Throughout this document, values are a machine-learned model's estimates of what the named functional would produce, not calculations or measurements. Some random noise has been added.

Turning to Be on Si's site next to C on Si's site in zinc-blende SiGe (F-43m, an ordered alloy), the surrogate HSE06 binding energy E_b (neutral pair from neutral constituents, positive means attraction) amounts to 0.20 eV.
Next is vanadium at an interstitial site placed at the Ni$_3$Sn$_4$-on-Si(111) interface (remark: an idealized interface), where surrogate r²SCAN puts the interfacial segregation energy (energy at the preferred interface site, taking the semiconductor interior as zero) at -1.5 eV.
For the relaxed film-substrate work of separation of the Bi(0001)/TaN-terminated TaN(10-11) (tungsten carbide type) interface after the addition of 11.9 atoms of carbon per square nanometre (remark: this method has passed no lab check, and failed one on pairs that react), surrogate r²SCAN+rVV10 yields about 0.2 J/m^2.
Based on surrogate r²SCAN, the relaxed interfacial work of separation for the Ag(001)/TaN(110) (rock salt type) junction incorporating a sheet density of 1.1e15 boron atoms per cm² (remark: not checked against measurements) is estimated at 1.6 J/m^2.
As for a Bi–Zr defect pair (Bi(F)–Zr(Ca)) in fluorite calcium fluoride, the binding energy (positive if they attract) (between neutral defects) with surrogate HSE06 comes out at 3.2 eV.
With surrogate r²SCAN+rVV10, the relaxed work of separation (impurity left on the energetically preferred surface) for the Pb(111)/V-terminated 211 MAX-type V$_2$AlC(0001) interface after the addition of nitrogen at 1.11 monolayer coverage (remark: this method has passed no lab check, and failed one on pairs that react) is 1.06 J/m^2.
With surrogate r²SCAN, the interface segregation energy for one silver atom in an interstitial position sitting between the FeGe film and the Ge(001) surface (remark: an idealized interface) is about -1.8 eV.
